Note: every value here is a machine-learned estimate of the named method's result; none was calculated or measured. Some random noise has been added.

If ML-estimated r2SCAN is used for substitutional antimony at the plane of contact between V3Ge and SiGe(110) (remark: an idealized interface), the resulting interface segregation energy is about -0.9 eV.
The pair binding energy (neutral defects, > 0 is attractive) for Zn incorporated on the B sublattice neighboring Au incorporated on the B sublattice in h-boron nitride, according to ML-estimated HSE06, is about 1.78 eV.
Modelling a pair made of substitutional Te and substitutional Sb in silicon (Si) with ML-estimated HSE06, one finds that the binding energy of the complex for neutral defects (positive means attraction) is 0.19 eV.
Within ML-estimated HSE06, the pairing energy (isolated defects minus complex) for neutral pair from neutral constituents for Sr on Sn's site next to interstitial Sc in alpha-SnO (P4/nmm) comes to 0.70 eV.
Going by ML-estimated HSE06, the Eb (neutral defects, positive means attraction) for Bi on O's site next to interstitial F in rutile TiO2 (P42/mnm) should be about 2.75 eV.
We consider the Au(001)/PtCoO2(01-12) (delafossite type) junction incorporating 8.1e14 atoms/cm² of manganese (remark: not checked against measurements), for which the ML-estimated r2SCAN relaxed separation work is 2.68 J/m².
The short answer is that the ML-estimated HSE06 association energy (neutral defects, energy released on pairing) for a defect pair of Fe in an interstitial position and Nb in an interstitial position (Feᵢ–Nbᵢ) in Ge (germanium) is 1.4 eV.
Method: ML-estimated HSE06; property: E_bind (neutral pair from neutral constituents, positive = bound); structure: a F-for-O substitution complexed with a Pt-for-In substitution (F(O)–Pt(In)) in monoclinic indium gallium zinc oxide (P2/m, No. 10, ordered alloy); value: -0.11 eV.
For reference, the ML-estimated HSE06 E_b (energy released on pairing) for neutral defects for Be at a substitutional site complexed with F at a substitutional site (BeGe–FGe) in α-germanium is about 1.8 eV.
Within ML-estimated r2SCAN+rVV10, the film-substrate work of separation (including relaxation, with the impurity remaining on the surface where it is more stable) for the In(101)/HfO2(001) (tetragonal zirconia structure) interface after the addition of an amount of fluorine equivalent to 0.21 ML (remark: this method failed a lab check: a work of adhesion's change between two substrates) comes to 1.1 J/m².
In ML-estimated HSE06, the binding energy Eb for neutral defects (positive = bound) associated with a defect pair of a Na-on-Ti substitution and an Y-on-Ti substitution (NaTi–YTi) in rutile (titanium dioxide) is -1.0 eV.
Using ML-estimated HSE06, we find that the overall cluster binding energy (all species neutral, positive when more stable than the fully separated parts) for the Ge2Mg2V cluster in Si (silicon) is 5.31 eV.
Evaluating the relaxed work of separation (cost per unit area of detaching the film, with the impurity on the more favourable face) for TaB(111) (CrB type) coated with RuAl(110), with fluorine at 0.62 monolayer coverage at the boundary (remark: this method has passed no lab check, and failed one on pairs that react) with ML-estimated r2SCAN+rVV10 gives 1.2 J/m².
In this work, the binding energy (positive if they attract) (between neutral defects) for the complex formed by the Mn interstitial and a substitutional Ti impurity (Mnᵢ–Ti_{Ge}) in diamond-cubic Ge (Fd3̄m, #227) at the ML-estimated HSE06 level is about 2.60 eV.
For a system consisting of the vacancy-centred Ga3NV cluster in Ge (germanium), the ML-estimated HSE06 total neutral-cluster binding energy is 2.9 eV.
Going by ML-estimated HSE06, the binding energy (positive if they attract) (between neutral defects) for Cl on Te's site next to interstitial W in zinc-blende CdTe (F-43m) should be 0.88 eV.
